Machine-learning estimates, not calculations

{"compound": "R-3m Sb(0001) on Fm-3m TaC(100)", "method": "ML-predicted r2SCAN+rVV10", "work of separation (WoS) [J m-2]": 0.76}
{"compound": "spinel magnesium scandium sulfide (100) on t-HfO2(001)", "method": "ML-predicted r2SCAN+rVV10", "work of separation (WoS) [J m-2]": 1.06}
{"compound": "CuAu-type NbIr(100) on tetragonal tantalum dioxide (110)", "method": "ML-predicted r2SCAN+rVV10", "work of separation (WoS) [J m-2]": 2.51}
{"compound": "Pnma SnSe(100) on I4/mmm La2O2Te(101)", "method": "ML-predicted r2SCAN+rVV10", "work of separation (WoS) [J m-2]": 0.61}
{"compound": "A15 Nb3Au(111) on orthorhombic strontium metavanadate (100)", "method": "ML-predicted r2SCAN+rVV10", "remark": "this method failed a lab check: work of separation", "work of separation (WoS) [J m-2]": 2.06}
{"compound": "Fm-3m Al(111) on Pm-3m LuPd(110)", "method": "ML-predicted r2SCAN+rVV10", "work of separation (WoS) [J m-2]": 2.33}
{"compound": "cubic SrTl(110) on tetragonal molybdenum disilicide (101)", "method": "ML-predicted r2SCAN+rVV10", "work of separation (WoS) [J m-2]": 1.99}
{"compound": "cubic HfW2(110) on trigonal tellurium(10-10)", "method": "ML-predicted r2SCAN+rVV10", "remark": "this method failed a lab check: work of separation", "work of separation (WoS) [J m-2]": 3.35}
{"compound": "rhombohedral bismuth(01-15) on tetragonal Ba2TiSi2O8(100)", "method": "ML-predicted r2SCAN+rVV10", "remark": "this method failed a lab check: work of separation", "work of separation (WoS) [J m-2]": 0.39}
{"compound": "strontium(111) on top of rock salt-structured sodium chloride (001)", "method": "ML-predicted r2SCAN+rVV10", "remark": "this method failed a lab check: a work of adhesion's change between two substrates", "interfacial cleavage energy [J m-2]": 0.29}
{"compound": "delafossite PtCoO2(01-12) on antiperovskite Ti3AlC(100)", "method": "ML-predicted r2SCAN+rVV10", "work of separation (WoS) [J m-2]": 3.57}
{"compound": "orthorhombic titanium monosilicide (110) on cubic SrMg(110)", "method": "ML-predicted r2SCAN+rVV10", "work of separation (WoS) [J m-2]": 1.76}
{"compound": "D03 LaMg3(100) on cubic gallium phosphide (110)", "method": "ML-predicted r2SCAN+rVV10", "remark": "this method failed a lab check: work of separation", "work of separation (WoS) [J m-2]": 1.75}
{"compound": "zinc(0001) on top of Sr-ended orthorhombic perovskite-structured strontium zirconate (010)", "method": "ML-predicted r2SCAN+rVV10", "remark": "this method failed a lab check: a work of adhesion's change between two substrates", "interfacial cleavage energy [J m-2]": 0.92}
{"compound": "tetragonal ditantalum boride (001) on tetragonal Cs2HgO2(101)", "method": "ML-predicted r2SCAN+rVV10", "remark": "this method failed a lab check: work of separation", "work of separation (WoS) [J m-2]": 0.59}
{"compound": "anti-ThCr2Si2-type Gd2BiO2(001) on tetragonal rubidium azide (001)", "method": "ML-predicted r2SCAN+rVV10", "remark": "this method failed a lab check: work of separation", "work of separation (WoS) [J m-2]": 1.53}
{"compound": "hexagonal tantalum disulfide (0001) on cubic V3Sb(111)", "method": "ML-predicted r2SCAN+rVV10", "work of separation (WoS) [J m-2]": 2.48}
{"compound": "P4/mmm FePt(001) on P-3m1 CaMg2N2(0001)", "method": "ML-predicted r2SCAN+rVV10", "remark": "this method failed a lab check: work of separation", "work of separation (WoS) [J m-2]": 1.26}
{"compound": "hexagonal vanadium phosphide (10-10) on cubic trimolybdenum silicide (100)", "method": "ML-predicted r2SCAN+rVV10", "work of separation (WoS) [J m-2]": 3.61}
{"compound": "hexagonal copper aluminum oxide (10-10) on tetragonal tungsten trioxide (001)", "method": "ML-predicted r2SCAN+rVV10", "work of separation (WoS) [J m-2]": 0.46}
{"compound": "orthorhombic Sr2PdO3(001) on indium monoselenide (0001) (P-6m2)", "method": "ML-predicted r2SCAN+rVV10", "work of separation (WoS) [J m-2]": 0.43}
{"compound": "orthorhombic yttrium monosilicide (001) on orthorhombic titanium digermanide (010)", "method": "ML-predicted r2SCAN+rVV10", "work of separation (WoS) [J m-2]": 1.77}
{"compound": "I41md NbAs(001) on P63/m Nb3Se4(10-10)", "method": "ML-predicted r2SCAN+rVV10", "work of separation (WoS) [J m-2]": 2.68}
{"compound": "nickel monoaluminide (110) on top of fluorite-structured calcium fluoride (110)", "method": "ML-predicted r2SCAN+rVV10", "remark": "this method failed a lab check: a work of adhesion's change between two substrates", "interfacial cleavage energy [J m-2]": 0.69}